Crystal; Symmetry; Method; Cohesion energy calculated with SO coupling [eV atom⁻¹]
ZnMn2S4; Fd-3m; ML-r²SCAN+rVV10; 3.86